ML estimates for known or invented materials.

| crystal | functional | remark | electron barrier from the first layer into the second [eV] |
|---|---|---|---|
| GaAs0.375P0.625/Si0.90625Ge0.09375 heterojunction, pseudomorphic on GaAs(110) | ML-HSE06+SOC | this method failed a lab check | -0.55 |
| In0.8125Ga0.1875As0.0625P0.9375/In0.8125Al0.1875As0.75P0.25 heterojunction, pseudomorphic on GaAs(110) | ML-HSE06+SOC | this method failed a lab check | -0.15 |
| In0.4375Ga0.5625Sb/AlSb heterojunction, pseudomorphic on InAs(001) | ML-HSE06+SOC | this method failed a lab check | 0.50 |
| GaAs0.0625P0.9375/Al0.1875Ga0.8125As on GaAs(001) | ML-HSE06+SOC | this method failed a lab check | 0.08 |
| Al0.5Ga0.5N/In0.0625Al0.9375N heterojunction, pseudomorphic on Al0.1875Ga0.8125N(10−10) | ML-HSE06+SOC | this method failed a lab check | 0.30 |
| In0.5625Ga0.4375P/In0.125Al0.875P heterojunction, pseudomorphic on GaAs0.1875P0.8125(001) | ML-HSE06+SOC | this method failed a lab check | -0.34 |
| GaAs0.875P0.125/In0.125Al0.8125Ga0.0625P heterojunction, pseudomorphic on GaAs(001) | ML-HSE06+SOC | this method failed a lab check | -0.24 |
| Al0.125Ga0.875As0.5625Sb0.4375/AlSb on GaSb(001) | ML-HSE06+SOC | this method failed a lab check | 0.85 |